Machine-learning estimates, not calculations

We ran estimated HSE06 on a single vacancy paired with an interstitial Cu atom (V_Si–Cuᵢ) in Si (silicon) (remark: shallow levels aren't counted) and found that its transition level above valence band (+1/0) is 0.23 eV.
We ran ML-HSE06 on I on N's site next to Zr on Si's site in Si2N2O (space group Cmc21) (remark: shallow levels aren't counted) and found that its transition level above valence band (+2/0) is 3.36 eV.
We ran estimated HSE06 on a N substitutional on O paired with the Be vacancy (NO–VBe) in wurtzite beryllia (remark: shallow levels aren't counted) and found that its transition level above valence band (+2/+1) is 1.45 eV.
We ran surrogate HSE06 on Pd diffusing interstitially in La₂O₃ (lanthana) (space group P3̄m1) (hexagonal, 2+ charge state) and found that its migration barrier is 1.52 eV.